Estimates, from a fitted model

Columns: ML-estimated band gap [eV]; ML-estimated formation enthalpy [eV per atom]
CsYZn0.85Sr0.15Se3 is 2.52, -1.71
V0.03Ca0.97Mg2N2 is 2.93, -1.01
SnO0.92S0.08 is 1.45, -1.38
Ga1.8Cu0.43S2.57 is 2.56, -0.88
YbCu2AlO4 is 2.94, -2.43
CsHf1.08W0.92O6 (Fd-3m, #227) is 3.54, -2.85
Bi0.94Sb0.06TeI is 0.50, -0.27
Li2ZrF2(SeO3)2 is 4.83, -2.22
Na2Bi2GeS6 is 1.74, -0.67
Nd4Ti3S6O6 is 1.61, -2.83
Ga0.878In0.122As0.3Sb0.7 is 0.62, -0.25
LaBiAs2O8 is 3.86, -2.04
MgAl2Te4 (I-4, #82) is 2.70, -0.74
AgB4O6Cl is 4.64, -2.23
Cs2SeI6 (Fm-3m, #225) is 1.28, -0.77
RbCa0.06Eu0.94S2O8 is 2.87, -2.25